# Properties predicted by machine learning for materials that may not exist (not first-principles results)

When AlN (0001) contacted by LaOs2 is calculated with ML-r2SCAN with HSE06 band edges (remark: this method failed a lab check), the electron barrier is 2.6 eV.
When Hf2Ga on CdZnTe2(001) is calculated with ML-r2SCAN with HSE06 band edges (remark: this method failed a lab check), the electron barrier is 0.8 eV.
We ran ML-r2SCAN with HSE06 band edges on β-Ga2O3 (-201) contacted by WRh3 (remark: this method failed a lab check) and found that its electron barrier is 0.8 eV.
When 6H-SiC (000-1) contacted by TiS is calculated with ML-r2SCAN with HSE06 band edges (remark: this method failed a lab check), the electron barrier is 0.7 eV.
We ran ML-r2SCAN with HSE06 band edges on CdSe (10-10) contacted by TaCr2 (remark: this method failed a lab check) and found that its electron barrier is -0.2 eV.
When Si (100) contacted by Ti3Rh5, with Ge segregation is calculated with ML-r2SCAN with HSE06 band edges (remark: this method failed a lab check), the electron barrier is 0.6 eV.
When Rh2Sn on ZnO(000-1) is calculated with ML-r2SCAN with HSE06 band edges (remark: this method failed a lab check), the electron barrier is 0.3 eV.
We ran ML-r2SCAN with HSE06 band edges on Si (100) contacted by YCu5, with As segregation (remark: this method failed a lab check) and found that its electron barrier is 0.2 eV.
When ZnO (000-1) contacted by Zn is calculated with ML-r2SCAN with HSE06 band edges (remark: this method failed a lab check), the electron barrier is -0.1 eV.
We ran ML-r2SCAN with HSE06 band edges on CdTe (001) contacted by MgAu (remark: this method failed a lab check) and found that its electron barrier is 0.2 eV.
We ran ML-r2SCAN with HSE06 band edges on CdZnTe2 (001) contacted by Hf2Ni (remark: this method failed a lab check) and found that its electron barrier is 0.7 eV.
We ran ML-r2SCAN with HSE06 band edges on AlAs (001) contacted by YRh5 (remark: this method failed a lab check) and found that its electron barrier is 0.8 eV.
We ran ML-r2SCAN with HSE06 band edges on AlP (001) contacted by VCoSi (remark: this method failed a lab check) and found that its electron barrier is 0.8 eV.
We ran ML-r2SCAN with HSE06 band edges on GaAs (100) contacted by NbAu2 (remark: this method failed a lab check) and found that its electron barrier is 0.7 eV.
When Ti2Ga3 on BAs(001) is calculated with ML-r2SCAN with HSE06 band edges (remark: this method failed a lab check), the electron barrier is 1.1 eV.
We ran ML-r2SCAN with HSE06 band edges on In2AsP (110) contacted by CuGa2 (remark: this method failed a lab check) and found that its electron barrier is 0.0 eV.